These calculated values have been blurred a little, so none is exact

Formula; Space group; Case; Method; Remark; Charge-state transition level (0/−2) referenced to the VBM [eV]
o-hafnium oxide; Pca21; hafnium–oxygen divacancy (VHf–VO); approximate HSE06; the host may rearrange around v_Hf–v_O(0); 1.28